Estimates, from a fitted model

For each compound: ML-estimated average volume per atom [Å³]; ML-estimated incompressibility [GPa]; ML-estimated hardness [GPa]
Sr₆LaP₂H₄O₇: 16.69, 54, 4.12
Na₅YO₄ [P2₁/c]: 14.72, 62, 2.94
RbSi₁₈C₁₄O₄₀: 15.77, 28.7, 6.9
ZrCoSi: 14.81, 167, 11.9
Na₂Sr₂C₃O₆F₃: 13.17, 45.9, 1.99
CsBiAs₂O₇: 16.77, 43.6, 3.82
Na₄NiN₆O₁₂ [R-3]: 12.44, 28.0, 0.84
CeFeSe3: 22.6, 61, 2.37
Sn₄MoO₄F₆: 16.79, 23.6, 2.30
ErSi₁.₆Ge₀.₄Ru₂: 16.31, 153, 7.5
LiIn₅Se₇: 26.4, 37.2, 2.01
Mg2CaReO6: 11.05, 143, 9.8
W5Al3Se8: 20.6, 58, 3.52
Rb₆Ho₂₁S₃₄F [C2/m]: 25.7, 55, 3.16
YbH2BrO2: 12.51, 55, 3.94
Mg₀.₅Mn₀.₅GeN₂: 11.94, 161, 11.8
Sr₂IO: 27.1, 40.8, 2.16
TbPdSnNi [F-43m]: 17.98, 112, 3.81
LaCrSe₂O [C2/m]: 18.91, 89, 4.48
CsCrIO₃: 22.4, 29.2, 3.58
RbP₄O₈: 15.22, 24.7, 4.32
As₂BC₉Cl₅Cs₂F₂: 21.2, 10.8, 1.78
NaEr₂AgSe₄: 24.6, 52, 1.85
Na₂ZnGeS₄: 21.9, 34.5, 2.05